Within ML-r2SCAN meta-GGA, the Rh3Ru/amorphous ZrO2 interface (remark: a learned potential made the glass; this method failed a lab check) is found to have an EWF of 4.7 eV. AgAl on amorphous SiO2 was studied in ML-r2SCAN meta-GGA (remark: a learned potential made the glass; this method failed a lab check), where its EWF equals 4.0 eV. Within ML-r2SCAN meta-GGA, the AlSi/amorphous Al2O3 interface, with 2 interfacial O atoms per nm² (remark: a learned potential made the glass; this method failed a lab check) is found to have an EWF of 3.7 eV. Within ML-r2SCAN meta-GGA, La3Nb on amorphous HfO2 with 4.5 O/nm² between them (remark: a learned potential made the glass; this method failed a lab check) is found to have an EWF of 3.3 eV. the NbTi/amorphous HfSiO4 interface, with 7 interfacial O atoms per nm² was studied in ML-r2SCAN meta-GGA (remark: a learned potential made the glass; this method failed a lab check), where its EWF equals 4.2 eV. the Ru3Ti/amorphous HfO2 interface, with 4.5 interfacial O atoms per nm² was studied in ML-r2SCAN meta-GGA (remark: a learned potential made the glass; this method failed a lab check), where its EWF equals 4.5 eV. the Pb3Ag/amorphous ZrO2 interface was studied in ML-r2SCAN meta-GGA (remark: a learned potential made the glass; this method failed a lab check), where its EWF equals 4.1 eV. Within ML-r2SCAN meta-GGA, the HfSc/amorphous Al2O3 interface, with 2 interfacial O atoms per nm² (remark: a learned potential made the glass; this method failed a lab check) is found to have an EWF of 3.5 eV. Within ML-r2SCAN meta-GGA, crystalline AlRu on amorphous HfSiO4 (remark: a learned potential made the glass; this method failed a lab check) is found to have an EWF of 4.4 eV. Within ML-r2SCAN meta-GGA, the Ir3In/amorphous ZrO2 interface (remark: a learned potential made the glass; this method failed a lab check) is found to have an EWF of 4.4 eV. Within ML-r2SCAN meta-GGA, the Sb3Os/amorphous ZrO2 interface (remark: a learned potential made the glass; this method failed a lab check) is found to have an EWF of 4.7 eV. the crystalline Ti3Pt/amorphous Al2O3 interface, with 2 interfacial O atoms per nm² was studied in ML-r2SCAN meta-GGA (remark: a learned potential made the glass; this method failed a lab check), where its EWF equals 3.9 eV. Within ML-r2SCAN meta-GGA, the crystalline Mo3WC4/amorphous Al2O3 interface, with 7 interfacial O atoms per nm² (remark: a learned potential made the glass; this method failed a lab check) is found to have an EWF of 4.9 eV. the crystalline TaZr/amorphous ZrO2 interface, with 7 interfacial O atoms per nm² was studied in ML-r2SCAN meta-GGA (remark: a learned potential made the glass; this method failed a lab check), where its EWF equals 3.6 eV. Within ML-r2SCAN meta-GGA, the CdOs/amorphous Al2O3 interface (remark: a learned potential made the glass; this method failed a lab check) is found to have an EWF of 3.9 eV. Within ML-r2SCAN meta-GGA, the largely disordered W3La/amorphous HfO2 interface, with 7 interfacial O atoms per nm² (remark: a learned potential made the glass; this method failed a lab check) is found to have an EWF of 3.5 eV. the largely disordered Ag3Hf/amorphous ZrO2 interface was studied in ML-r2SCAN meta-GGA (remark: a learned potential made the glass; this method failed a lab check), where its EWF equals 3.7 eV. the Hf3Pd/amorphous ZrO2 interface, with 2 interfacial O atoms per nm² was studied in ML-r2SCAN meta-GGA (remark: a learned potential made the glass; this method failed a lab check), where its EWF equals 3.6 eV. the Nb3V/amorphous SiO2 interface was studied in ML-r2SCAN meta-GGA (remark: a learned potential made the glass; this method failed a lab check), where its EWF equals 3.9 eV. the RhFe/amorphous HfO2 interface was studied in ML-r2SCAN meta-GGA (remark: a learned potential made the glass; this method failed a lab check), where its EWF equals 4.5 eV. the PtV/amorphous Al2O3 interface, with 4.5 interfacial O atoms per nm² was studied in ML-r2SCAN meta-GGA (remark: a learned potential made the glass; this method failed a lab check), where its EWF equals 5.0 eV. Within ML-r2SCAN meta-GGA, the Hf3Mn/amorphous Al2O3 interface, with 4.5 interfacial O atoms per nm² (remark: a learned potential made the glass; this method failed a lab check) is found to have an EWF of 3.6 eV. Within ML-r2SCAN meta-GGA, the PtNb/amorphous HfO2 interface (remark: a learned potential made the glass; this method failed a lab check) is found to have an EWF of 4.0 eV. Within ML-r2SCAN meta-GGA, the TiSi3/amorphous HfSiO4 interface, with 2 interfacial O atoms per nm² (remark: a learned potential made the glass; this method failed a lab check) is found to have an EWF of 4.4 eV.